Crystal	Space group	Case	Functional	Remark	Charge-state transition level (+/0) referenced to the VBM [eV]
Ba6SnMoS8	F-43m	Sc on Ba's site	ML-HSE06 hybrid DFT	further charges may be stable	1.2
monoclinic AuCuMgS8Y3	Pc	Mg self-interstitial (Mg(i))	ML-HSE06 hybrid DFT	further charges may be stable	1.1
orthorhombic AlAuSe2	Ibam	Al self-interstitial (Al(i))	ML-r2SCAN+rVV10 with HSE06 band edges	further charges may be stable	1.6
monoclinic AsAuO4	C2/c	substitutional F on the O site (FO)	ML-HSE06 hybrid DFT	further charges may be stable	1.9
MgPbSe3O8	C2/m	Br on Se's site	ML-r2SCAN+rVV10 with HSE06 band edges	further charges may be stable	2.2
cubic Al3Ga2LiO8	P4332	Li self-interstitial (Li(i))	ML-r2SCAN with HSE06 band edges	further charges may be stable	6.1
CaTm2S4	Pnma	P on S's site	ML-r2SCAN with HSE06 band edges	further charges may be stable; 4f levels left out	0.8
hexagonal Gd9La4O41Sb15	P63/mmc	O self-interstitial (O(i))	ML-HSE06 hybrid DFT	further charges may be stable	0.5
monoclinic stannous monofluorophosphate (SnPO3F)	P21/c	substitutional Sb on the Sn site (SbSn)	ML-r2SCAN+rVV10 with HSE06 band edges	further charges may be stable	2.9
Mg2GeO4	P4122	N on O's site	ML-HSE06 hybrid DFT	further charges may be stable	1.4
hexagonal yttrium trifluoride (YF3)	P63/m	substitutional Zr on the Y site (ZrY)	ML-HSE06 hybrid DFT	further charges may be stable	7.7
cubic AlCd4PTe4	F-43m	substitutional Ca on the Al site (CaAl)	ML-r2SCAN with HSE06 band edges	further charges may be stable	0.1